Machine-learning estimates, not calculations

Calculations on a film of CsPbF₃(100) [Pm3̄m] on Ga₂O₃(100) [C2/m] with ML-estimated r2SCAN+rVV10 yield an interface separation energy of 0.47 J/m2.
With ML-estimated r2SCAN+rVV10, we obtain for a film of Ti(101̄1) [P6₃/mmc] on Ba₂TiSi₂O₈(100) [P4bm] (remark: this method failed a lab check: work of separation) an interface separation energy of 1.48 J/m2.
With ML-estimated r2SCAN+rVV10, we obtain for Fm-3m Co2FeAl(100) on Pm-3m TiTc(110) an interface separation energy of 4.56 J/m2.
Calculations on a film of Au(111) [Fm3̄m] on MnTiO₃(011̄2) [R3̄] with ML-estimated r2SCAN+rVV10 (remark: this method failed a lab check: work of separation) yield an interface separation energy of 0.92 J/m2.
Calculations on Pm-3m BaNbO3(100) on Pm-3m HoRh(111) with ML-estimated r2SCAN+rVV10 yield an interface separation energy of 2.54 J/m2.
Calculations on a film of Sb₂Te(0001) [P3̄m1] on GdNbO₄(010) [C2/c] with ML-estimated r2SCAN+rVV10 (remark: this method failed a lab check: work of separation) yield an interface separation energy of 0.25 J/m2.
Calculations on a film of BiInO₃(110) [Pna2₁] on CoAl₂O₄(100) [Fd3̄m] with ML-estimated r2SCAN+rVV10 yield an interface separation energy of 1.42 J/m2.
Calculations on a film of Sr(101̄0) [P6₃/mmc] on ZrO₂(111̄) [P2₁/c] with ML-estimated r2SCAN+rVV10 (remark: this method failed a lab check: work of separation) yield an interface separation energy of 1.11 J/m2.
With ML-estimated r2SCAN+rVV10, we obtain for a film of Ti₂AlC(0001) [P6₃/mmc] on HfTe₂(0001) [P3̄m1] an interface separation energy of 1.92 J/m2.
With ML-estimated r2SCAN+rVV10, we obtain for I4/mmm NbPd3(001) on Pm-3m RbMnF3(100) (remark: this method failed a lab check: work of separation) an interface separation energy of 1.61 J/m2.
Calculations on a film of Ti(0001) [P6₃/mmc] on MoS₂(0001) [P6₃/mmc] with ML-estimated r2SCAN+rVV10 (remark: this method failed a lab check: work of separation) yield an interface separation energy of 2.14 J/m2.
Calculations on Fm-3m Ag(110) on I4/mmm SnF4(001) with ML-estimated r2SCAN+rVV10 (remark: this method failed a lab check: work of separation) yield an interface separation energy of 0.55 J/m2.
With ML-estimated r2SCAN+rVV10, we obtain for a film of YTaO₄(001) [P2/c] on WO₃(001) [P4/nmm] an interface separation energy of 0.73 J/m2.
Calculations on a film of Ga₂O₃(011̄2) [R3̄c] on Sr₂GeSe₄(010) [Ama2] with ML-estimated r2SCAN+rVV10 yield an interface separation energy of 0.84 J/m2.
With ML-estimated r2SCAN+rVV10, we obtain for Rh(001) on a N-terminated Ta₂N(0001) (ε-Fe2N type) substrate (remark: this method has passed no lab check, and failed one on pairs that react) a work of interfacial separation per unit area of 3.39 J/m2.
With ML-estimated r2SCAN+rVV10, we obtain for a film of Al(100) [Fm3̄m] on Cu₂CdSnS₄(001) [I4̄2m] (remark: this method failed a lab check: work of separation) an interface separation energy of 1.02 J/m2.
Calculations on Pm-3n V3Ge(100) on Pm-3m KZnF3(100) with ML-estimated r2SCAN+rVV10 (remark: this method failed a lab check: work of separation) yield an interface separation energy of 1.72 J/m2.
With ML-estimated r2SCAN+rVV10, we obtain for a film of YGe₃(001) [Cmcm] on Ag₃Sn(100) [Pmmn] an interface separation energy of 1.44 J/m2.
Calculations on a film of Hf(0001) [P6₃/mmc] on La₂Si₂O₇(011) [P2₁/c] with ML-estimated r2SCAN+rVV10 (remark: this method failed a lab check: work of separation) yield an interface separation energy of 1.37 J/m2.
With ML-estimated r2SCAN+rVV10, we obtain for a film of MnAl(001) [P4/mmm] on LiPb(101̄1) [R3̄m] an interface separation energy of 1.9 J/m2.
With ML-estimated r2SCAN+rVV10, we obtain for a film of CuS(0001) [P6₃/mmc] on Nb₂GaC(0001) [P6₃/mmc] an interface separation energy of 4.1 J/m2.
Calculations on a film of Ta₅Si₃(101) [I4/mcm] on CaNb₂O₆(100) [Pbcn] with ML-estimated r2SCAN+rVV10 (remark: this method failed a lab check: work of separation) yield an interface separation energy of 1.47 J/m2.
With ML-estimated r2SCAN+rVV10, we obtain for a film of NbTe₄(111) [P4/mcc] on Pm(0001) [P6₃/mmc] an interface separation energy of 2.25 J/m2.
Calculations on a film of RuO₂(110) [P4₂/mnm] on YCuO₂(112̄2) [P6₃/mmc] with ML-estimated r2SCAN+rVV10 (remark: this method failed a lab check: work of separation) yield an interface separation energy of 1.8 J/m2.
Calculations on a film of Ir₂Si(001) [Pnma] on LaNi₂(100) [Fd3̄m] with ML-estimated r2SCAN+rVV10 yield an interface separation energy of 3.51 J/m2.
With ML-estimated r2SCAN+rVV10, we obtain for a film of ZnSb(100) [Pbca] on MoO₃(100) [Pnma] an interface separation energy of 0.37 J/m2.
Calculations on a film of Cr₅B₃(001) [I4/mcm] on NaMgF₃(101) [Pnma] with ML-estimated r2SCAN+rVV10 (remark: this method failed a lab check: work of separation) yield an interface separation energy of 1.71 J/m2.
Calculations on a film of HfSi₂(010) [Cmcm] on Co₂Si(100) [Pnma] with ML-estimated r2SCAN+rVV10 yield an interface separation energy of 5.55 J/m2.
With ML-estimated r2SCAN+rVV10, we obtain for a film of MnTe(101̄0) [P6₃/mmc] on AuBr(001) [P4₂/ncm] an interface separation energy of 0.23 J/m2.
Calculations on a film of WC(101̄1) [P6̄m2] on Sr₂NBr(101̄4) [R3̄m] with ML-estimated r2SCAN+rVV10 (remark: this method failed a lab check: work of separation) yield an interface separation energy of 2.07 J/m2.
With ML-estimated r2SCAN+rVV10, we obtain for a film of Fe(110) [Im3̄m] on BaAgSb(0001) [P6₃/mmc] (remark: this method failed a lab check: work of separation) an interface separation energy of 0.77 J/m2.
Calculations on Pnma PtSi(011) on P-3m1 Ta2C(0001) with ML-estimated r2SCAN+rVV10 yield an interface separation energy of 3.94 J/m2.